Surrogate-model predictions

Formula  Symmetry  Case  Theory  Remark  Result
magnesia  Fm-3m  Li-Cu pair (Li_Mg–Cu_i)  surrogate DFT-HSE06  shallow levels aren't counted  trap level E_t − E_v (0/+) 3.03 eV
zinc-blende gallium(III) arsenide  F-43m  Cl-Li pair (Cl_As–Li_i)  ML-predicted DFT-HSE06  -  association energy ((Cl_As–Li_i)³⁺ from Cl_As²⁺ + Li_i⁺, > 0 is attractive) -0.62 eV
rutile stannic oxide  -  Se-for-O substitution complexed with an interstitial vanadium atom  ML-estimated DFT-HSE06  shallow levels aren't counted  trap level E_t − E_v (3+/5+) 0.34 eV
2H-molybdenum(IV) sulfide  P63/mmc  vacancy-Cl pair (V_S–Cl_i)  ML-predicted DFT-HSE06  shallow levels aren't counted  trap level E_t − E_v (0/+) 0.15 eV